Compound, Theory, Remark, Reversible work per unit area to separate the interface into two free surfaces [J/m²]
Cr(110) deposited on MgB₂(101̄1) (aluminium diboride structure), ML-r2SCAN+rVV10, this method failed a lab check, 3.40
Ag(111) on YF3(001) (β-YF3 structure), ML-r2SCAN+rVV10, this method failed a lab check, 0.53
La(111) deposited on LiCl(001) (rock salt structure), ML-r2SCAN+rVV10, this method failed a lab check, 0.41
Co(0001) deposited on TiO₂(110) (rutile structure), ML-r2SCAN+rVV10, this method failed a lab check, 1.41
Rh(111) on NaCl(001) (rock salt structure), ML-r2SCAN+rVV10, this method failed a lab check, 0.54
Fe(110) deposited on MgAl₂O₄(001) (spinel structure), ML-r2SCAN+rVV10, this method failed a lab check, 1.00
Ru(0001) on LaAlO3(10−10) (rhombohedral perovskite structure), ML-r2SCAN+rVV10, this method failed a lab check, 1.23
Tl(0001) deposited on Y₂O₃(110) (bixbyite structure), ML-r2SCAN+rVV10, this method failed a lab check, 0.67